{"compound": "Ba3In2F12", "space_group": "P4/mbm", "method": "ML-r2SCAN shifted to the HSE06 gap", "reciprocal dispersive power": 86}
{"compound": "trigonal CoGd₃S₆", "space_group": "P3̄m1, #164", "method": "ML-r2SCAN+U shifted to the HSE06 gap", "reciprocal dispersive power": 7.2}
{"compound": "Ba2ScPaS6", "space_group": "P21/c", "method": "ML-r2SCAN+rVV10 shifted to the HSE06 gap", "reciprocal dispersive power": 10.0}
{"compound": "triclinic RbC₃Se₅N₄H", "space_group": "P1̄, #2", "method": "ML-r2SCAN shifted to the HSE06 gap", "reciprocal dispersive power": 7.6}
{"compound": "KPaCu3TeS6O3", "space_group": "Pc", "method": "ML-r2SCAN shifted to the HSE06 gap", "reciprocal dispersive power": 6.3}
{"compound": "rhombohedral InAg₂NaI₆", "space_group": "R3, #146", "method": "ML-r2SCAN+rVV10 shifted to the HSE06 gap", "reciprocal dispersive power": 9.4}
{"compound": "monoclinic Al₂NiZrO₆", "space_group": "C2/c, #15", "method": "ML-r2SCAN shifted to the HSE06 gap", "reciprocal dispersive power": 45.9}
{"compound": "monoclinic Zn₃PBr₂Cl", "space_group": "Pm, #6", "method": "ML-r2SCAN+rVV10 shifted to the HSE06 gap", "reciprocal dispersive power": 17.0}
{"compound": "laurionite-type lead bromide hydroxide", "method": "ML-r2SCAN shifted to the HSE06 gap + spin-orbit coupling", "reciprocal dispersive power": 14.9}
{"compound": "monoclinic ThSe₂O₇", "space_group": "P2₁/c, #14", "method": "ML-r2SCAN shifted to the HSE06 gap", "reciprocal dispersive power": 43.2}
{"compound": "monoclinic PdCu₂F₆", "space_group": "C2/c, #15", "method": "ML-r2SCAN shifted to the HSE06 gap", "reciprocal dispersive power": 9.6}
{"compound": "hexagonal K₃Nb₃O₁₂B₂", "space_group": "P6̄2m, #189", "method": "ML-r2SCAN shifted to the HSE06 gap", "reciprocal dispersive power": 21.6}
{"compound": "trigonal K₂MnF₆ (dipotassium hexafluoromanganate)", "space_group": "P3̄m1, #164", "method": "ML-r2SCAN+U shifted to the HSE06 gap", "reciprocal dispersive power": 45.4}
{"compound": "monoclinic Cu₅O₈Se₂I₂", "space_group": "P2₁/c, #14", "method": "ML-r2SCAN shifted to the HSE06 gap", "reciprocal dispersive power": 9.1}
{"compound": "orthorhombic PCl₃ (phosphorus(III) chloride)", "space_group": "Pnma, #62", "method": "ML-r2SCAN+rVV10 shifted to the HSE06 gap", "reciprocal dispersive power": 29.2}
{"compound": "orthorhombic Ag₂RbCsF₄", "space_group": "Cmc2₁, #36", "method": "ML-r2SCAN shifted to the HSE06 gap", "reciprocal dispersive power": 35.9}